Surrogate-model predictions (not calculations):

* melilite-type Be<sub>2</sub>Nd<sub>2</sub>GeO<sub>7</sub>: ML-r2SCAN bulk modulus 156 GPa
* tetragonal Pt<sub>27</sub>In<sub>6</sub>V<sub>6</sub>MgLa<sub>4</sub> (space group I-4m2): ML-r2SCAN bulk modulus 172 GPa
* CH2ClI (space group Pna21), (110) surface: ML-r²SCAN+rVV10 surface energy 0.12 J/m2
* orthorhombic CaBrF (space group Pnma): ML-r2SCAN predicted band gap 5.61 eV
* monoclinic HgAg<sub>2</sub>Br<sub>3</sub>Cl (space group Cm): ML-r²SCAN+rVV10 hole mass 1.68 m_e
* Sc2CoSn (space group Fm-3m), (211) surface: ML-r2SCAN surface energy 1.30 J/m2
* Ga<sub>50</sub>S<sub>6</sub>Se<sub>19</sub>Te<sub>25</sub> glass: an ML model of a learned potential density 4.76 g/cm³
* trigonal C<sub>18</sub>H<sub>20</sub> (space group P3<sub>1</sub>21), (01-12) surface plane: ML-r2SCAN ionization energy 5.24 eV